Surrogate-model predictions for real and hypothetical materials

Rb2MnF3Cl [Ama2] / ML-r2SCAN+U+rVV10 / hole effective mass m$_p$* 22.3 m₀
N7H4Cl4FGaO [P21/m] / ML-r2SCAN+rVV10 / hole effective mass m$_p$* 8.7 m₀
Rb3VOCl5 [I4mm] / ML-r2SCAN+U / hole effective mass m$_p$* 16.0 m₀
CuSbTe2 [P63mc] / ML-r²SCAN / hole effective mass m$_p$* 0.48 m₀